Estimates, from a fitted model

Columns: ML-estimated thermal conductivity [W/(m K)]; ML-estimated Debye temperature θ_D [kelvins]; ML-estimated mean atomic volume [Å³]; ML-estimated shear modulus μ [gigapascals]; ML-estimated highest zone-centre phonon frequency [cm-1]
BaTl2S2 = 0.83, 140, 30.3, 14, 240
Ga0.38In0.62As [F-43m] = 8.7, 270, 25.8, 34, 250
MgSiN2Yb0.02O0.027Se0.003 = 18.9, 860, 10.79, 110, 1000
SnS0.23O1.77 = 12.2, 420, 13.25, 66, 730
K0.93Mo3Se2.88Te0.12 = 2.25, 200, 23.1, 18, 320
CuCr1.41Ge0.59Se4 = 1.11, 240, 20.7, 27, 300
AgTePdSe6 = 0.97, 180, 23.6, 16, 250
HfTe0.12S1.88 = 4.12, 230, 23.2, 26, 340
YbGaO3 = 6.0, 480, 11.23, 90, 700
TbLuO3 = 2.62, 400, 13.77, 79, 630
Fe4P12Yb [Im-3, No. 204] = 9.0, 630, 13.78, 110, 510
TiS1.7Te0.3 = 2.42, 290, 20.5, 25, 380
Mg8SiSn3 = 3.84, 390, 24.6, 37, 250
Co0.097Mn0.873Fe0.02Mg0.005CO3 = 4.23, 510, 10.41, 45, 1500
Au3LiP7 = 3.43, 270, 18.65, 32, 520
BaY8Se13 = 1.22, 250, 26.3, 29, 240